Predictions of a model fitted to DFT for real and hypothetical materials

| Compound | Symmetry | Case | Method | Remark | Result |
|---|---|---|---|---|---|
| CGeO4 | No. 21 | - | ML-r2SCAN | - | electron effective mass 0.68 m_e |
| Am2Ca4MnN9Ta2 | No. 139 | - | ML-HSE06 | - | estimated band gap 0.00 eV |
| glassy Al0.68Hf0.17La0.15O0.76N0.55 | - | - | ML-r2SCAN+rVV10 | a learned potential made the glass | density 5.11 g/cm³ |
| BHfLiTe4 (101) surface | No. 74 | - | ML-r2SCAN+rVV10 | - | ionization potential 4.67 eV |
| H-terminated diamond(111)/Pd3P interface | - | - | ML-r2SCAN with HSE06 band edges | this method failed a lab check | electron barrier 4.75 eV |
| CeO3PoS2SbZn6 | No. 187 | - | ML-HSE06 | - | estimated band gap 0.35 eV |
| Ba2CrO6Sb | No. 194 | neutral O monovacancy, O-rich growth conditions | ML-r2SCAN+U | - | formation energy 4.07 eV |
| MgO3V (0001) surface | No. 148 | - | ML-r2SCAN | - | ionization potential 3.58 eV |
| Se2TeZn3 | No. 9 | Zn-site Al | ML-r2SCAN+rVV10 with HSE06 band edges | further charges may be stable | transition level above valence band (+1/0) 2.24 eV |
| Bi4O21Ti6Zn3 | No. 2 | - | ML-DD-RSH-CAM | - | estimated band gap 4.44 eV |
| MgN2Ti2 | No. 129 | - | ML-r2SCAN | - | shear modulus 95 GPa |
| B3NbSc | No. 63 | B_i diffusion, path: the easiest | ML-r2SCAN on a learned potential's paths | - | migration barrier 0.96 eV |
| H6C5Se7O18 | P63/m | - | ML-r2SCAN+rVV10 | - | electron effective mass 4.2 m_e |
| CSnZr3 (011) surface | No. 63 | - | ML-r2SCAN | - | work function 3.59 eV |
| Si20Zr19 | No. 13 | - | ML-PBEsol | - | resistivity at 300 K 41.1 μΩ cm |
| Ca(111) on CaZrO3(001) (orthorhombic perovskite structure) | - | - | ML-r2SCAN+rVV10 | this method failed a lab check | work of separation 1.21 J/m² |